1. GeHNF2(1-10) surface (P-1): ML-r²SCAN surface energy 0.23 J/m2
2. erbium tin carbide (Er4Sn2C) (I4/mmm), (001)-oriented surface: ML-r²SCAN adsorption energy of H by r2SCAN 0.36 eV